Estimates for ideal, clean interfaces

MnP-structured PtSi(210)/Cu(001) interface
functional: estimated r2SCAN+rVV10
remark: this method has passed no lab check, and failed one on pairs that react
ideal work of separation: 2.65 J m⁻²

HoRh(110)/ThTe(111) stack
functional: estimated r2SCAN+rVV10
ideal work of separation: 2.35 J m⁻²

Li$_{2}$ZrF$_{6}$(10-10)/SrPo(100) stack
functional: estimated r2SCAN+rVV10
ideal work of separation: 0.47 J m⁻²

YbSi$_{2}$(11-21)/rhombohedral MoS$_{2}$(0001) stack
functional: estimated r2SCAN+rVV10
remark: this method failed a lab check: work of separation
ideal work of separation: 0.89 J m⁻²

YGe$_{3}$(001)/CuAl(001) stack
functional: estimated r2SCAN+rVV10
ideal work of separation: 2.07 J m⁻²

AlB2-type YSi$_{2}$(11-20)/W$_{5}$Si$_{3}$(100) stack
functional: estimated r2SCAN+rVV10
ideal work of separation: 2.22 J m⁻²

MgB$_{2}$(0001)/AlB$_{2}$(0001) stack
functional: estimated r2SCAN+rVV10
ideal work of separation: 5.06 J m⁻²

LaCd(111)/Rb$_{2}$Se(111) stack
functional: estimated r2SCAN+rVV10
remark: this method failed a lab check: work of separation
ideal work of separation: 0.86 J m⁻²

Ba$_{2}$ZnO$_{3}$(001)/TaBO$_{4}$(110) stack
functional: estimated r2SCAN+rVV10
ideal work of separation: 1.06 J m⁻²

HoRh(110)/NiSb(0001) stack
functional: estimated r2SCAN+rVV10
ideal work of separation: 3.13 J m⁻²

YAg(110)/NbB$_{2}$(11-20) stack
functional: estimated r2SCAN+rVV10
ideal work of separation: 3.14 J m⁻²

YPt$_{3}$(110)/NiAl(110) stack
functional: estimated r2SCAN+rVV10
ideal work of separation: 4.39 J m⁻²

Fm-3m Th(100) on I4/mcm Cr5B3(101)
functional: estimated r2SCAN+rVV10
ideal work of separation: 4.05 J m⁻²

P-62m Pd2Si(10-10) on Fm-3m SrS(100)
functional: estimated r2SCAN+rVV10
remark: this method failed a lab check: work of separation
ideal work of separation: 0.96 J m⁻²

ZrB$_{12}$(111)/Ti$_{2}$GaC(0001) stack
functional: estimated r2SCAN+rVV10
ideal work of separation: 8.3 J m⁻²

CrB-structured YSi(010)/Tl(0001) interface
functional: estimated r2SCAN+rVV10
remark: this method has passed no lab check, and failed one on pairs that react
ideal work of separation: 1.3 J m⁻²

Li$_{2}$PdO$_{2}$(001)/SrCaSi(101) stack
functional: estimated r2SCAN+rVV10
ideal work of separation: 1.21 J m⁻²

Ho(10-11)/AlB2-type YSi$_{2}$(11-20) stack
functional: estimated r2SCAN+rVV10
ideal work of separation: 2.49 J m⁻²

TbHg(100)/YCu$_{5}$(0001) stack
functional: estimated r2SCAN+rVV10
ideal work of separation: 2.87 J m⁻²

Zr$_{2}$InN(0001)/CuAu(101) stack
functional: estimated r2SCAN+rVV10
ideal work of separation: 3.83 J m⁻²

Zr$_{5}$Te$_{4}$(110)/Nb$_{2}$AlC(0001) stack
functional: estimated r2SCAN+rVV10
ideal work of separation: 2.36 J m⁻²

PtCoO$_{2}$(0001)/Pa(110) stack
functional: estimated r2SCAN+rVV10
ideal work of separation: 7.15 J m⁻²

I4/mcm Hf2Si(211) on P63/mmc Ta2GaC(0001)
functional: estimated r2SCAN+rVV10
ideal work of separation: 4.74 J m⁻²

Cmcm Pd3Te2(021) on P63/mmc Co(0001)
functional: estimated r2SCAN+rVV10
ideal work of separation: 2.66 J m⁻²